Output of a DFT surrogate:

compound & space group & case & functional & remark & result \\
\hline
Cs2NaSbF6 & Fm-3m, No. 225 & (110) surface plane, from the bulk band edges & ML-DFT (r2SCAN) & - & valence band maximum below the vacuum level 6.01 eV \\
Fe28Ga5Te8 (iron gallium telluride) & P4/m, No. 83 & (111) surface plane & ML-r2SCAN+D4 & - & surface formation energy 1.00 J/m^2 \\
Ga2SiBi4Te11 & Cmc21, No. 36 & - & ML-r2SCAN+rVV10 & - & effective mass of holes 0.78 mₑ \\
HfSiO4 with a Nb3Si metal gate & - & - & ML-DFT (r2SCAN) & a learned potential made the glass & work of separation W_sep without relaxation 1.56 J/m^2 \\
W-Mn-Fe-Al compound WMnFeAl & F-43m, No. 216 & - & ML-DFT (r2SCAN) & - & plasma frequency ωp 1.81 eV \\
CdZn2Se3 (cadmium zinc selenide) & Cc, No. 9 & Cd/Zn site exchange, charge: 0 & ML-r2SCAN+rVV10 & - & formation energy of a close antisite pair 0.00 eV \\
Ca-Mg-Rh compound CaMg2Rh2 & P4/mbm, No. 127 & - & ML-DFT (r2SCAN) & - & E_f -0.35 eV per atom \\
Cu(111)/Y2O3(110) & - & - & ML-r2SCAN+rVV10 with HSE06 band edges & - & Schottky barrier Φn 2.49 eV \\